Estimated by a model fitted to DFT

ML-r²SCAN run on wurtzite zinc(II) oxide, iron diffusing interstitially, net charge 0 finished: migration barrier = 0.64 eV
estimated HSE06 run on polar orthorhombic hafnium dioxide, diffusion of the In(Hf)-V(Hf) complex, net charge -5 finished: migration barrier = 2.48 eV